Machine-learning estimates, not calculations

formula; functional; remark; work of separation [J/m²]
MoSi2(001) (I4/mmm)/Si(110) (Fd-3m) interface; surrogate r2SCAN+rVV10; this method failed a lab check: work of separation; 2.6
WC(10-11) (P-6m2)/BaSnO3(100) (Pm-3m) interface; surrogate r2SCAN+rVV10; this method failed a lab check: work of separation; 2.9
YB4(001) (P4/mbm)/Zn(0001) (P63/mmc) interface; surrogate r2SCAN+rVV10; -; 2.17
NbO(100) (Pm-3m)/SrO(100) (Fm-3m) interface; surrogate r2SCAN+rVV10; this method failed a lab check: work of separation; 1.01